Compound & Symmetry & System & Theory & Remark & Result \\
\hline
amorphous Ti56La23Hf21 oxide & - & - & ML-r2SCAN+rVV10 & a learned potential made the glass & density 5.8 g/cm³ \\
cubic CoSi2(110) on trigonal La2O3(0001) & - & - & ML-r2SCAN+rVV10 & this method failed a lab check & work of separation 1.4 J/m² \\
orthorhombic BiTaO4 & Pnna & neutral missing Ta atom (v_{Ta}), Ta-rich & ML-DFT (r2SCAN) & - & defect formation energy 15.5 eV \\
Hf5CoOs4 & P4/mmm & - & ML-DFT (r2SCAN) & - & shear modulus 115 GPa \\
CuPd(110) deposited on fluorite-structured CaF2(110) & - & - & ML-r2SCAN+rVV10 with HSE06 band edges & - & electron barrier 4.8 eV \\
TlAg2PO4 & R-3m & - & ML-r2SCAN0 & - & energy of formation -1.4 eV per atom \\
trigonal Ta2MoRh2WO14 & P3m1 & - & ML-r2SCAN+rVV10 & - & predicted band gap 1.3 eV \\
trigonal La2O3(01-11)/trigonal Te(10-10) heterojunction & - & - & ML-r2SCAN+rVV10 with HSE06 band edges & - & valence offset (film less substrate) -2.0 eV \\
Ba6SrZr(BO3)6 & R-3 & Na on Sr's site, in the growth that favours it most & ML-r2SCAN with HSE06 band edges & further charges may be stable & formation energy with Fermi level in mid gap -0.4 eV \\
tetragonal LaNbO4 & I41/a & W replacing Nb (W_{Nb}) & ML-DD-RSH-CAM & further charges may be stable & transition level above valence band (+1/0) 5.1 eV \\
tetragonal SnCrTeO6 & P42nm & - & ML-hybrid DFT (HSE06) & - & electronic permittivity 4.4 \\
Gd3Si5/BAs(001) interface & - & - & ML-DFT (r2SCAN) & - & interface energy 0.1 J/m² \\
α-Cr & - & dilute limit of Si doping & ML-DFT (r2SCAN) & - & heat of solution from its element -0.5 eV \\
rhombohedral ScNiCu2 & R-3m & neutral missing Cu atom (v_{Cu}), Cu-rich & ML-DFT (r2SCAN) & - & defect formation energy 1.1 eV \\
tetragonal LiCuO & I4/mmm & H interstitial (H_{i}) & ML-DD-RSH-CAM & further charges may be stable & transition level above valence band (0/-1) 2.3 eV \\
cubic TiN(100) on orthorhombic Bi2SiO5(110) & - & - & ML-r2SCAN+rVV10 & this method failed a lab check & work of separation 1.1 J/m² \\